Q: What does ML-hybrid DFT (HSE06) give for Ca$_2$ScCrGe$_3$Ir$_4$Au$_5$ [#156]?
A: The predicted E$_{gap}$ is 0.00 eV.

Q: What does ML-G0W0 with spin-orbit coupling give for Cs$_2$HfMg$_2$N$_4$O$_7$ [#12]?
A: The predicted E$_{gap}$ is 5.73 eV.

Q: What does ML-hybrid DFT (HSE06) give for Cu$_8$Pt(RuC$_4$As$_4$)$_7$(CAs)$_4$ [#111]?
A: The predicted E$_{gap}$ is 0.32 eV.

Task: estimate the ML-hybrid DFT (HSE06) result for Rb$_6$PbBr$_8$ [#148].
Answer: predicted E$_{gap}$ 4.92 eV